# Values estimated by a neural network

## Rb2CoBr4 (Pnma)
ML-hybrid DFT (HSE06) results
electronic polarisability: 22 Å³ per formula unit

## Sn2TeS6 (C2/m)
ML-r2SCAN and r2SCAN+rVV10 results
electronic polarisability: 37 Å³ per formula unit

## Sr5P4 (Cmce)
ML-hybrid DFT (HSE06) results
electronic polarisability: 40 Å³ per formula unit

## Ba2CaWN4 (Pmn21)
ML-hybrid DFT (HSE06) results
electronic polarisability: 21 Å³ per formula unit

## Sr4Ti2Mo2PtO14 (Cc)
ML-r2SCAN+U+rVV10 and HSE06 results
electronic polarisability: 44 Å³ per formula unit

## Tl2Mn3S4 (Ibam)
ML-hybrid DFT (HSE06) results
electronic polarisability: 31 Å³ per formula unit

## ThTiO4 (I41/a)
ML-hybrid DFT (HSE06) results
electronic polarisability: 10 Å³ per formula unit

## Sc2Ag2SnS8 (C2/c)
ML-hybrid DFT (HSE06) results
electronic polarisability: 47 Å³ per formula unit

## Ba(OH)Cl (Pnma)
ML-DFT (r2SCAN) results
electronic polarisability: 7 Å³ per formula unit

## SnB12C2 (Imma)
ML-DFT (r2SCAN) results
electronic polarisability: 20 Å³ per formula unit

## LaY(BO3)2 (R-3)
ML-hybrid DFT (HSE06) results
electronic polarisability: 13 Å³ per formula unit

## AlGaTe3 (P-31m)
ML-r2SCAN and r2SCAN+rVV10 results
electronic polarisability: 27 Å³ per formula unit

## Ba3La9Re2O21 (P21/c)
ML-hybrid DFT (HSE06) results
electronic polarisability: 65 Å³ per formula unit

## NaNd6Cd19AgS29 (P3m1)
ML-hybrid DFT (HSE06) results
electronic polarisability: 85 Å³ per formula unit

## Cd7Mn(GaO3)6 (R-3)
ML-r2SCAN+U and HSE06 results
electronic polarisability: 45 Å³ per formula unit

## Mg5O8 (C2/m)
ML-PBEsol+U results
electronic polarisability: 14 Å³ per formula unit